Estimated by a model fitted to DFT

With surrogate r2SCAN+rVV10, we obtain for tetragonal TiAlN₂(110) [rock salt (100)] on top of tetragonal SrTiN₂(001) (remark: this method failed a lab check: work of separation) a work of separation of 1.21 J/m².
With surrogate r2SCAN+rVV10, we obtain for fcc Ni(110) on top of tetragonal SrMoO₄(001) (remark: this method failed a lab check: work of separation) a work of separation of 1.24 J/m².
With surrogate r2SCAN+rVV10, we obtain for hexagonal C(0001) on top of hexagonal Co(0001) a work of separation of 0.83 J/m².
With surrogate r2SCAN+rVV10, we obtain for ε-Cu₁₅Si₄(100) on top of bcc Na(100) a work of separation of 1.41 J/m².